# Estimates from a network trained on simulations for real and hypothetical materials (not simulated directly)

ML-r2SCAN+rVV10 with HSE06 band edges gives monolayer phosphorene on Ru(10-11) (remark: this method failed a lab check) an electron barrier of 0.55 eV.
ML-r2SCAN+rVV10 with HSE06 band edges predicts that ML HfS$_2$ contacted by Rh(100) (remark: this method failed a lab check) has an electron barrier of 0.60 eV.
ML-r2SCAN+rVV10 with HSE06 band edges gives monolayer BiOBr on Sn(101) (remark: this method failed a lab check) an electron barrier of -0.35 eV.
ML-r2SCAN+rVV10 with HSE06 band edges gives ML Bi$_2$Se$_3$ contacted by IrO$_2$(110) (remark: this method failed a lab check) an electron barrier of -0.23 eV.
ML-r2SCAN+rVV10 with HSE06 band edges predicts that monolayer GaSe on Bi(01-12) (remark: this method failed a lab check) has an electron barrier of 0.80 eV.
ML-r2SCAN+rVV10 with HSE06 band edges gives monolayer MoSi2N4 on Ag(110) (remark: this method failed a lab check) an electron barrier of 0.03 eV.
ML-r2SCAN+rVV10 with HSE06 band edges predicts that ML GaS contacted by ZrSiTe (remark: this method failed a lab check) has an electron barrier of 1.33 eV.
ML-r2SCAN+rVV10 with HSE06 band edges gives ML GeSe contacted by Pt(100) (remark: this method failed a lab check) an electron barrier of 0.82 eV.
ML-r2SCAN+rVV10 with HSE06 band edges gives ML PdSe$_2$ contacted by Td-WTe$_2$ (remark: this method failed a lab check) an electron barrier of 1.09 eV.
ML-r2SCAN+rVV10 with HSE06 band edges predicts that ML SnS$_2$ contacted by Sn(100) (remark: this method failed a lab check) has an electron barrier of 0.20 eV.
ML-r2SCAN+rVV10 with HSE06 band edges predicts that ML GaTe contacted by PtTe$_2$ (remark: this method failed a lab check) has an electron barrier of 0.79 eV.
ML-r2SCAN+rVV10 with HSE06 band edges predicts that ML WS$_2$ contacted by NbS$_2$ (remark: this method failed a lab check) has an electron barrier of 1.98 eV.
ML-r2SCAN+rVV10 with HSE06 band edges predicts that monolayer BiOI on Sc(0001) (remark: this method failed a lab check) has an electron barrier of -0.79 eV.
ML-r2SCAN+rVV10 with HSE06 band edges gives ML ZrSe$_2$ contacted by In(001) (remark: this method failed a lab check) an electron barrier of 0.24 eV.
ML-r2SCAN+rVV10 with HSE06 band edges gives ML InSe contacted by VTe$_2$ (remark: this method failed a lab check) an electron barrier of 0.78 eV.